Formula; Space group; System; Functional; Result
NaSe₃; P1, No. 1; temperature: 300 K; ML-r2SCAN+rVV10; lattice thermal conductivity without isotope scattering 0.55 W/(m K)
Cd₂GaO₂N; R3m, No. 160; temperature: 300; ML-r2SCAN meta-GGA; isotopically pure average lattice thermal conductivity at 300 K (r2SCAN, BTE) 15.0 W/(m K)
Al₂Si₂O₇; P4₃2₁2, No. 96; temperature: 300 K; ML-r2SCAN meta-GGA; lattice thermal conductivity without isotope scattering 12.1 W/(m K)
AcLaYScO₆; Pnma, No. 62; temperature: 300 K; ML-r2SCAN+U; lattice thermal conductivity without isotope scattering 2.40 W/(m K)